Estimates for ideal, clean interfaces

1. P4/nmm ZrSiS(001) on R3m GeTe(11-20): estimated r²SCAN+rVV10 (remark: this method failed a lab check: work of separation) work of separation 0.39 J/m^2
2. Cr3C2 (100) (Pnma)/W (100) (Im-3m) interface: estimated r²SCAN+rVV10 work of separation 5.41 J/m^2